At the ML-r2SCAN level, orthorhombic Li5SbS4 [No. 36] shows an electronic permittivity of 4.80.

According to ML-HSE06, orthorhombic SrCaAlSbSe5 [No. 29] has an electronic permittivity of 6.82.